Compound; Space group; Method; Result
CrW2O7; Pnna; ML-r2SCAN+rVV10; magnitude of the spin polarisation of the Fermi-level density of states 3.6 %
AgPt2Rh3Se8; R-3m; ML-r²SCAN; Im ε_inter at ħω = 1 eV 13.4
TaMoIr2; I4/mmm; ML-r²SCAN; maximum plasma frequency 7.50 eV
BaPd12V3; P4/mmm; ML-r²SCAN; smallest intraband plasma frequency 1.35 eV
Mn4Ag3Pt; P4/mmm; ML-r²SCAN; magnetization 0.004 T
RbCaRhCl6; P-31c; ML-r2SCAN+rVV10 shifted to the HSE06 gap; maximum theoretical PV efficiency for a 0.5-micrometer-thick absorber (direct absorption only) 0.4 %
SrCrSi4; Im-3m; ML-r²SCAN; unscreened Drude ħω_p 3.02 eV
Sr2Ru2Ga2Br; R3m; ML-r²SCAN; first (lowest) plasmon energy 11.7 eV
V2PdGe; P4_2/mmc; ML-r²SCAN; Fermi-surface rms average of v_F 2.59 ×10⁵ m/s
Ca5Ge5Os3Pd4Pb13; P-1; ML-r²SCAN; electronic density of states N(E_F) with SO coupling 0.414 per eV per atom
Sc3SnB; Pm-3m; ML-r²SCAN; vibrational free energy F_vib at T = 200 K 27.6 meV per atom
PtAu5Bi; P4/mmm; ML-r²SCAN; elastic tensor component C33 147 GPa